| formula | functional | remark | valence offset (film less substrate) [eV] |
|---|---|---|---|
| P6_3/mmc MoSe2(0001)/P-3m1 MgBr2(0001) interface, coincidence cell 2 | ML-r2SCAN+rVV10 with HSE06 band edges | - | 2.60 |
| Fd-3m Ag2MoO4(110)/Fm-3m AgCl(100) interface | ML-r2SCAN+rVV10 with HSE06 band edges | - | -0.30 |
| Cmc2_1 Ag2GeS3(010)/C2/m In2Ge2O7(110) interface | ML-r2SCAN+rVV10 with HSE06 band edges | - | 2.85 |
| F-43m AlP(110)/F-43m InAs(110) interface | ML-r2SCAN+rVV10 with HSE06 band edges | - | -0.85 |
| P4/nmm BiOI(001) on R-3m SmSI(0001) | ML-r2SCAN+rVV10 with HSE06 band edges | 4f levels left out | -0.36 |
| P6_3mc ZnO(0001)A/I4_1/amd TiO2(101) interface | ML-r2SCAN+rVV10 with HSE06 band edges | - | 0.70 |
| P-4m2 CdZnTe2(100) [zincblende (110)] on Fd-3m Si(100), fit 3 | ML-r2SCAN+rVV10 with HSE06 band edges | - | -0.40 |
| R-3m GeSb2Te4(0001)/I-42d CuAlSe2(101) interface | ML-r2SCAN+rVV10 with HSE06 band edges | - | 0.69 |